compound, symmetry, functional, remark, result
NiZn on c-BN(001), -, ML-r2SCAN with HSE06 band edges, this method failed a lab check, Schottky barrier height for electrons 3.35 eV
TaS2 on ZnO(0001), -, ML-r2SCAN meta-GGA, -, interfacial energy σ -0.18 J m⁻²
Fr2TlFeF6, #167, ML-r2SCAN+U, -, electron effective mass m* 26.8 m_0
"amorphous germanium indium gallium oxide (In/(Ge+In+Ga) = 0.21, Ga/(Ge+In+Ga) = 0.15)", -, ML-r2SCAN meta-GGA, a learned potential made the glass, εs 9.5